{"formula": "amorphous aluminum silicon lanthanum oxide (Al0.44Si0.32La0.24O1.66)", "xc": "ML-DFT-r2SCAN", "remark": "a learned potential made the glass", "formation energy [eV/atom]": -3.23}
{"formula": "amorphous Si79La21 oxide", "xc": "ML-DFT-r2SCAN", "remark": "a learned potential made the glass", "formation energy [eV/atom]": -3.09}
{"formula": "amorphous S-Ge-Ga (35 at.% Ge and 25 at.% Ga, balance S)", "xc": "ML-r2SCAN+D3", "remark": "a learned potential made the glass", "formation energy [eV/atom]": -0.32}
{"formula": "amorphous As49Al26Y25 oxide", "xc": "ML-DFT-r2SCAN", "remark": "a learned potential made the glass", "formation energy [eV/atom]": -2.70}
{"formula": "amorphous Si38Sc30Y21Al11 oxide", "xc": "ML-DFT-r2SCAN", "remark": "a learned potential made the glass", "formation energy [eV/atom]": -3.36}
{"formula": "amorphous SrSiON (22.4 at.% Sr, 21.6 at.% Si, 37 at.% O and 19 at.% N)", "xc": "ML-DFT-r2SCAN", "remark": "a learned potential made the glass", "formation energy [eV/atom]": -2.47}
{"formula": "amorphous Te-As-Ge-Ga (21 at.% As, 19 at.% Ge and 11 at.% Ga, balance Te)", "xc": "ML-r2SCAN+D3", "remark": "a learned potential made the glass", "formation energy [eV/atom]": -0.01}
{"formula": "amorphous Se56Al35Mg9 oxide", "xc": "ML-DFT-r2SCAN", "remark": "a learned potential made the glass", "formation energy [eV/atom]": -2.15}
{"formula": "amorphous lanthanum silicon strontium oxide (La0.52Si0.43Sr0.05O1.69)", "xc": "ML-DFT-r2SCAN", "remark": "a learned potential made the glass", "formation energy [eV/atom]": -3.41}
{"formula": "amorphous S-Ga-Si (39 at.% Ga and 12 at.% Si, balance S)", "xc": "ML-r2SCAN+D3", "remark": "a learned potential made the glass", "formation energy [eV/atom]": -0.55}
{"formula": "amorphous Sb22Se23S55", "xc": "ML-r2SCAN+D3", "remark": "a learned potential made the glass", "formation energy [eV/atom]": -0.04}
{"formula": "amorphous Te-Se-Ga-Zn (22 at.% Se, 17 at.% Ga and 13 at.% Zn, balance Te)", "xc": "ML-r2SCAN+D3", "remark": "a learned potential made the glass", "formation energy [eV/atom]": -0.27}